Estimates from a network trained on simulations

With ML-DFT-r2SCAN, we obtain for Co68P25Zr7 glass (remark: a learned potential made the glass) a formation energy of -0.30 eV/atom.
Calculations on the gallium (010)/1L arsenene junction with ML-r2SCAN+rVV10 with HSE06 band edges (remark: this method failed a lab check) yield an electron barrier of 0.72 eV.
With ML-DFT-r2SCAN, we obtain for monoclinic calcium ruthenium oxide Ca2RuO5 (C2, monoclinic) (remark: without LO-TO splitting) a top optical phonon of 781 cm⁻¹.
With an ML model of a learned potential, we obtain for amorphous Y61Si39 oxynitride with 9% N a density of 4.28 g/cm³.